ScIrO4 (I41md, tetragonal)
functional: ML-DFT (r2SCAN)
B0: 213 GPa

HfAs2 (P21/c, monoclinic), interstitial Hf diffusion, path: the easiest
functional: ML-HSE06 on a learned potential's paths
migration energy barrier: 1.34 eV

MgNiH3 (Pm-3m, cubic)
functional: ML-DFT (PBEsol)
ρ(300 K): 3.57 μΩ cm

ordered La2Se0.5S2.5 (Immm, orthorhombic)
functional: ML-r²SCAN+rVV10
remark: without LO-TO splitting
ω_max(Γ): 287 cm^-1